AgTa0.25Nb0.75O3/BiSc0.25In0.75O3 heterojunction grown on SrSnO3(001); an ML model of a dielectric-dependent hybrid+SOC (remark: this method failed a lab check); VBO (AgTa0.25Nb0.75O3 relative to BiSc0.25In0.75O3) -0.03 eV
β-(In0.125Ga0.875)2O3/β-Al0.25In0.25Ga1.5O3 heterojunction grown on β-AlIn0.5Ga0.5O3(−201); an ML model of a dielectric-dependent hybrid+SOC (remark: this method failed a lab check); VBO (β-In0.25Ga1.75O3 relative to β-Al0.25In0.25Ga1.5O3) 0.00 eV
β-In0.25Ga1.75O3/β-Al0.75Ga1.25O3 on β-Al0.5Ga1.5O3(001); an ML model of a dielectric-dependent hybrid+SOC (remark: this method failed a lab check); VBO (β-In0.25Ga1.75O3 relative to β-Al0.75Ga1.25O3) 0.09 eV
PbTiO3/LaGa0.5Sc0.5O3 heterojunction grown on AgTaO3(001); an ML model of a dielectric-dependent hybrid+SOC (remark: this method failed a lab check); VBO (PbTiO3 relative to LaGa0.5Sc0.5O3) 1.15 eV
β-Al1.25Ga0.75O3/β-Al1.25In0.25Ga0.5O3 on β-Al1.5In0.25Ga0.25O3(−201); an ML model of a dielectric-dependent hybrid+SOC (remark: this method failed a lab check); VBO (β-Al1.25Ga0.75O3 relative to β-Al1.25In0.25Ga0.5O3) -0.24 eV
NaSbO3/LaAl0.5Sc0.5O3 heterojunction grown on NaNb0.75Sb0.25O3(001); an ML model of a dielectric-dependent hybrid+SOC (remark: this method failed a lab check); VBO (NaSbO3 relative to LaAl0.5Sc0.5O3) -0.85 eV
La0.5Y0.5Al0.5In0.5O3/LaAlO3 heterojunction grown on LaGa0.5Sc0.5O3(001); an ML model of a dielectric-dependent hybrid+SOC (remark: this method failed a lab check); VBO (La0.5Y0.5Al0.5In0.5O3 relative to LaAlO3) -0.30 eV
Ba0.5Ca0.5HfO3/SrSnO3 heterojunction grown on PbTiO3(001); an ML model of a dielectric-dependent hybrid+SOC (remark: this method failed a lab check); VBO (Ba0.5Ca0.5HfO3 relative to SrSnO3) 0.35 eV